{"compound": "InAsS3", "space_group": "Pnma", "system": "In migration by the vacancy mechanism, charge: 3, path: the easiest", "method": "ML-r²SCAN+rVV10 on a learned potential's paths", "diffusion barrier [eV]": 1.04}
{"compound": "trigonal CuPuTe₂", "space_group": "P3̄m1", "method": "ML-r²SCAN", "shear elastic modulus [GPa]": 23.4}